Estimates from a network trained on simulations for possibly hypothetical materials (not first-principles results)

ML-r2SCAN run on BiCuPtS3 (P212121), neutral S vacancy, S-rich finished: formation energy = 2.08 eV
ML-r2SCAN run on strontium nitride fluoride (Sr2NF) (R-3m, #166), neutral V_F, F-rich conditions finished: formation energy = 6.20 eV
ML-r2SCAN run on Ga27As26P (P1), neutral Ga vacancy, Ga-rich finished: formation energy = 3.47 eV
ML-r²SCAN+rVV10 run on Ba3H2Si2O6 (P3), neutral O vacancy, O-rich finished: formation energy = 5.50 eV
ML-HSE06 run on indium arsenate (InAsO4) (I-4, #82), neutral V_O, O-rich conditions finished: formation energy = 2.47 eV
ML-r2SCAN run on barium hexafluorotitanate (BaTiF6) (R-3, #148), neutral V_F, F-rich conditions finished: formation energy = 5.39 eV
ML-r2SCAN run on GaPdBr (P-62m, #189), neutral V_Ga, Ga-rich conditions finished: formation energy = 1.20 eV
ML-r²SCAN+rVV10 run on CuGaSiSe4 (I-4), neutral Si vacancy, Si-rich finished: formation energy = 3.28 eV
ML-r²SCAN+rVV10 run on K2P2S12O12·2H2O (P21/c, #14), neutral V_H, H-rich conditions finished: formation energy = 1.82 eV
ML-r²SCAN+U run on VPbO3 (R-3c, #167), neutral Vac_Pb, Pb-rich conditions finished: formation energy = 2.05 eV
ML-r2SCAN run on α-tin tungstate, neutral V_O, O-rich conditions finished: formation energy = 4.54 eV
ML-r2SCAN run on Ca4Sc2Si2O11 (C2, #5), neutral V_Si, Si-rich conditions finished: formation energy = 12.76 eV
ML-r2SCAN run on Ti2IrN (R-3m, #166), neutral V_N, N-rich conditions finished: formation energy = 3.62 eV
ML-r2SCAN run on CaVN2 (R-3m, #166), neutral Vac_N, N-rich conditions finished: formation energy = 1.52 eV
ML-r2SCAN run on Fe13Ni3 (Amm2, #38), neutral V_Fe, Fe-rich conditions finished: formation energy = 1.56 eV
ML-r2SCAN run on Li3Ag5Cd8Tl8S24 (P2, #3), neutral V_Ag, Ag-rich conditions finished: formation energy = 1.35 eV
ML-r2SCAN run on AgSi2O6 (C2/m, #12), neutral V_O, O-rich conditions finished: formation energy = 0.97 eV
ML-r2SCAN run on Sc3Mg2In (P4/mmm, #123), neutral V_In, In-rich conditions finished: formation energy = 2.41 eV
ML-r2SCAN run on MnFeGeO5 (Pnnm), neutral O vacancy, O-rich finished: formation energy = 3.22 eV
ML-r²SCAN+U run on Mg2Cr3VO8 (R-3m, #166), neutral Vac_V, V-rich conditions finished: formation energy = 5.58 eV
ML-r2SCAN run on HfPtSn (F-43m, #216), neutral V_Hf, Hf-rich conditions finished: formation energy = 4.94 eV
ML-r2SCAN run on Ti5Cr4 (P41212), neutral Cr vacancy, Cr-rich finished: formation energy = 1.61 eV
ML-r²SCAN+rVV10 run on Mn8Te3 (R-3m, #166), neutral V_Mn, Mn-rich conditions finished: formation energy = 0.05 eV
ML-r²SCAN+rVV10 run on Cs3BSe3 (Cc, #9), neutral V_Se, Se-rich conditions finished: formation energy = 3.39 eV
ML-r2SCAN run on Sr2Zn2Li (Immm), neutral Sr vacancy, Sr-rich finished: formation energy = 1.62 eV
ML-r²SCAN+rVV10 run on C14H21BrO3 (P21), neutral O vacancy, O-rich finished: formation energy = 2.63 eV
ML-r²SCAN+rVV10 run on Ba2CaGeSe4 (P2/m, #10), neutral V_Ca, Ca-rich conditions finished: formation energy = 6.49 eV
ML-r2SCAN run on YO (Fm-3m), neutral O vacancy, O-rich finished: formation energy = 6.45 eV
ML-r2SCAN run on AuGeSi3As3 (Pmn21, #31), neutral V_Au, Au-rich conditions finished: formation energy = 0.98 eV
ML-r²SCAN+rVV10 run on Mg3In2Se6 (R3, #146), neutral V_Se, Se-rich conditions finished: formation energy = 2.16 eV
ML-r2SCAN run on Ag3ZnO2 (P-3m1, #164), neutral V_Zn, Zn-rich conditions finished: formation energy = 3.07 eV
ML-r2SCAN run on LuAgPaS4 (P4122, #91), neutral V_S, S-rich conditions finished: formation energy = 3.51 eV